Estimated by a model fitted to DFT

Compound & Space group & Case & Method & Result \\
\hline
monoclinic Al$_2$O$_3$ (aluminium oxide) & C2/m, no. 12 & diffusion of interstitial cobalt, θ-phase, q=+2 & ML-estimated HSE06 & migration barrier 0.41 eV \\
4H-carborundum & - & beryllium–bismuth defect pair (Be$_\text{Si}$–Bi$_\text{Si}$) & ML-predicted HSE06 & pair binding energy for (Be$_\text{Si}$–Bi$_\text{Si}$)$^{0}$ from Be$_\text{Si}^{-}$ + Bi$_\text{Si}^{+}$ (positive if bound) 0.79 eV \\
orthorhombic HfO$_2$ (hafnium dioxide) & Pca2$_1$, no. 29 & beryllium–phosphorus defect pair (Be$_\text{Hf}$–P$_\text{O}$) & ML-HSE06 & pair binding energy for neutral pair from neutral constituents (positive if bound) 5 eV \\